Estimates for ideal, clean interfaces

When the Ga (010)–C49-structured TiSi2 (010) interface is calculated with ML-predicted r²SCAN+rVV10 (remark: this method has passed no lab check, and failed one on pairs that react), the interfacial work of separation is 2.16 J m-2.
When a tetragonal W5Si3 (110)/wurtzite CuI (11-20) stack is calculated with ML-predicted r²SCAN+rVV10 (remark: this method failed a lab check: work of separation), the interfacial work of separation is 1.43 J m-2.
When a ZrSi2-type HfGe2 (010)/orthorhombic La3TaO7 (100) stack is calculated with ML-predicted r²SCAN+rVV10 (remark: this method failed a lab check: work of separation), the interfacial work of separation is 1.03 J m-2.
We ran ML-predicted r²SCAN+rVV10 on a tetragonal Ir3Si (001)/orthorhombic HfSi (110) stack and found that its interfacial work of separation is 4.92 J m-2.
When P63/mmc Mg(0001) on Pm-3m TiIr3(110) is calculated with ML-predicted r²SCAN+rVV10, the interfacial work of separation is 3.77 J m-2.
When the Ru (0001)–Sr-ended SrVO3 (001) interface is calculated with ML-predicted r²SCAN+rVV10 (remark: this method has passed no lab check, and failed one on pairs that react), the interfacial work of separation is 1.27 J m-2.
We ran ML-predicted r²SCAN+rVV10 on a rhombohedral Ti8C5 (01-15)/orthorhombic NbB (010) stack and found that its interfacial work of separation is 4.64 J m-2.
We ran ML-predicted r²SCAN+rVV10 on a rhombohedral HgIn (10-14)/orthorhombic Nb2B3 (111) stack and found that its interfacial work of separation is 1.97 J m-2.
We ran ML-predicted r²SCAN+rVV10 on I4/mcm Cr5B3(101) on Pm-3m KMgH3(100) (remark: this method failed a lab check: work of separation) and found that its interfacial work of separation is 1.23 J m-2.
When the In (101)–PbWO4 (001) interface is calculated with ML-predicted r²SCAN+rVV10 (remark: this method failed a lab check: a work of adhesion's change between two substrates), the interfacial work of separation is 0.46 J m-2.
When a fcc Ag (110)/fcc Pd (111) stack is calculated with ML-predicted r²SCAN+rVV10, the interfacial work of separation is 2.77 J m-2.
When a hexagonal Pt2Si3 (10-10)/trigonal Ag2F (01-11) stack is calculated with ML-predicted r²SCAN+rVV10, the interfacial work of separation is 1.86 J m-2.
We ran ML-predicted r²SCAN+rVV10 on an orthorhombic Ir2Si (010)/fcc Cu (110) stack and found that its interfacial work of separation is 3.65 J m-2.
We ran ML-predicted r²SCAN+rVV10 on P63/mmc Ti(10-10) on I4/mmm Ca4As2O(103) (remark: this method failed a lab check: work of separation) and found that its interfacial work of separation is 2.13 J m-2.
When a tetragonal WSi2 (101)/orthorhombic NbB (111) stack is calculated with ML-predicted r²SCAN+rVV10, the interfacial work of separation is 3.83 J m-2.
We ran ML-predicted r²SCAN+rVV10 on P-4m2 CdZnTe2(100) [zincblende (110)] on R-3m B6As(10-11) and found that its interfacial work of separation is 1.41 J m-2.